Properties predicted by machine learning for known or invented materials (not simulated directly):

With ML-r2SCAN+rVV10, we obtain for Sr3Y4Te8 in No. 12 a minimum unscreened ħω_p over polarizations of 2.79 eV.

With ML-r2SCAN, we obtain for La2ZrAl7 in No. 99 a minimum unscreened ħω_p over polarizations of 2.78 eV.

With ML-r2SCAN, we obtain for La2Ni3IrAl4 in No. 115 a minimum unscreened ħω_p over polarizations of 2.77 eV.

With ML-r2SCAN, we obtain for ONiAu in No. 74 a minimum unscreened ħω_p over polarizations of 1.72 eV.

Calculations on Cu8InAu2 in No. 71 with ML-r2SCAN yield a minimum unscreened ħω_p over polarizations of 6.68 eV.

Calculations on LiCoAl2 in No. 119 with ML-r2SCAN yield a minimum unscreened ħω_p over polarizations of 3.28 eV.

Calculations on HfNp3Ni6AsRh6 in P4/mmm with ML-r2SCAN yield a minimum unscreened ħω_p over polarizations of 1.85 eV.

With ML-r2SCAN+rVV10, we obtain for Hf3MgSb4 in No. 65 a minimum unscreened ħω_p over polarizations of 3.50 eV.

Calculations on Sr2Ir4GaMg3 in P-4m2 with ML-r2SCAN yield a minimum unscreened ħω_p over polarizations of 2.36 eV.

With ML-r2SCAN, we obtain for YPt3Si in No. 107 a minimum unscreened ħω_p over polarizations of 3.96 eV.

Calculations on Sc6SiAs2Te3 in C2/m with ML-r2SCAN yield a minimum unscreened ħω_p over polarizations of 2.69 eV.

With ML-r2SCAN, we obtain for Y2Ru2P in No. 127 a minimum unscreened ħω_p over polarizations of 2.51 eV.

Calculations on Hf2Pd5Pt in Pbam with ML-r2SCAN yield a minimum unscreened ħω_p over polarizations of 2.29 eV.

Calculations on LiIn2GeAs in No. 160 with ML-r2SCAN+rVV10 yield a minimum unscreened ħω_p over polarizations of 0.98 eV.

With ML-r2SCAN, we obtain for Ca2BeZn5 in I4mm a minimum unscreened ħω_p over polarizations of 4.31 eV.

Calculations on ScPd9Ga2 in No. 123 with ML-r2SCAN yield a minimum unscreened ħω_p over polarizations of 3.38 eV.

With ML-r2SCAN, we obtain for NaSn5 in No. 113 a minimum unscreened ħω_p over polarizations of 1.47 eV.

Calculations on Sc3Mn3Pd6Se13 in No. 63 with ML-r2SCAN yield a minimum unscreened ħω_p over polarizations of 0.92 eV.

Calculations on La3NbN4 in No. 65 with ML-r2SCAN yield a minimum unscreened ħω_p over polarizations of 3.74 eV.

With ML-r2SCAN, we obtain for ordered TiSe0.25S1.75 in No. 51 a minimum unscreened ħω_p over polarizations of 0.37 eV.

With ML-r2SCAN, we obtain for BaCu4In2 in No. 136 a minimum unscreened ħω_p over polarizations of 3.85 eV.

With ML-r2SCAN, we obtain for Ba5Ti2Zn5Cu3Pt10 in No. 44 a minimum unscreened ħω_p over polarizations of 1.78 eV.

With ML-r2SCAN, we obtain for Ca2Au3Sn in Pmm2 a minimum unscreened ħω_p over polarizations of 4.50 eV.

With ML-r2SCAN+rVV10, we obtain for SrRu2P in No. 166 a minimum unscreened ħω_p over polarizations of 0.94 eV.